Crystal  Space group  System  Functional  Remark  Result
Sc9PbSe12S  C2/m, #12  -  ML-r2SCAN+rVV10  -  volume 23.5 Å3/atom
Gd2Ge2O7  C2/m, #12  -  ML-r²SCAN  -  asymptotic Curie temperature -4 K
Pd8CuGe2  Immm  -  ML-r²SCAN  -  reflectivity for light of wavelength 633 nm 63.4 %
Y2RhCa  Pmc21  -  ML-r²SCAN  -  imaginary dielectric function ε_2 (interband only) at 5 eV 4.73
RbSbO3  Pn-3  -  ML-r²SCAN  -  r²SCAN bandgap excluding SOC 2.69 eV
Be3Al2Hf6O18  P6/mcc  -  ML-r²SCAN  -  frequency of the uppermost LO branch as q → 0 1010 cm^-1
Sc6C7Ga16  Fm-3m, #225  -  ML-r²SCAN  -  11 component of the elastic stiffness tensor in Voigt notation 210 GPa
Ba2RhPdV4  Amm2, #38  -  ML-r²SCAN  -  imaginary dielectric function ε_2 (interband only) at 0.5 eV 44.9
cubic CaO(100) on tetragonal CuGaSe2(110)  -  -  ML-r2SCAN+rVV10 with HSE06 band edges  -  E_c(CaO) - E_c(CuGaSe2) 2.53 eV
La13Mg14Sn12Au  R-3m, #166  -  ML-r²SCAN  -  reflectivity for light of wavelength 633 nm 52.2 %
Co5Rh3  Cmmm  -  ML-r²SCAN  -  J_s 1.563 T
Ce3CaGaTe7  P63, #173  300 K  ML-r²SCAN  -  percentage contribution of tunneling to thermal conductivity 14.8
TiCoNbGe  I-4m2  -  ML-r²SCAN  -  dielectric loss factor ε″ at 633 nm wavelength 25.6
CuGaTeSe  I212121, #24  300 K  ML-r²SCAN  -  phonon frequency below which 90% of the heat is carried 73.7 cm^-1
Ti4GaPdRh2  R-3, #148  -  ML-r²SCAN  -  −ε′/ε″ (633 nm) 0.06
In5Se5Br  Pmn21  -  ML-r²SCAN  -  ZPE 20.9 meV per atom
ZnLaAlS4  I-4, #82  -  ML-r²SCAN  -  hydrostatic d coefficient magnitude 0.35 pC/N
BaSnF6  P312, #149  -  ML-r2SCAN shifted to the HSE06 gap  -  lowest photon energy with direct absorption coefficient α_dir ≥ 10 μm⁻¹ 8.68 eV
DyPS4  R32  -  ML-r2SCAN+rVV10  -  SOC-corrected formation energy -1.19 eV/atom
TiHf3Rh4  P4/mmm  -  ML-r²SCAN  -  imaginary dielectric function ε_2 (interband only) at 1.5 eV 14.6
CsNa2BS3  Pmmn  at 300 K  ML-r2SCAN+rVV10  -  phonon frequency below which 90% of the heat is carried 134 cm^-1
CrLaSe2  R-3m, #166  -  ML-r²SCAN  -  minimum unscreened plasma frequency 1.86 eV
Hf0.77Sc0.23O0.75N0.75 glass  -  -  ML-r2SCAN with HSE06's shift  a learned potential made the glass; this method failed a lab check  n at 633 nm 2.477
Ca2Ir4SnGe3  P-4m2, #115  -  ML-r²SCAN  -  reflectivity for light of wavelength 650 nm 58.8 %